## Pb2LiN in P-3m1
ML-r²SCAN+rVV10 results
product of resistivity and electron mean free path along the least favourable axis: 143 ×10⁻¹⁶ Ω m²

## Sr2CrO4 in I4/mmm
ML-r²SCAN+U results
product of resistivity and electron mean free path along the least favourable axis: 289 ×10⁻¹⁶ Ω m²